Ca4IrIn (space group P-1, triclinic) by ML-r2SCAN -> elastic constant (C11) 56 GPa
Y3Ru2Zn (space group P4/mmm, tetragonal) by ML-r2SCAN -> mean interband ε2 from 800 to 2500 nm 26.4
MnCoSe2O4 (space group Pm, monoclinic) by ML-r2SCAN+U -> minimum lattice thermal conductivity 0.91 W/(m K)
B-terminated MgB2(0001) with a Re(0001) overlayer by ML-r2SCAN+rVV10 (remark: this method failed a lab check) -> work of adhesion (at most twice the metal's surface energy) 5.6 J/m²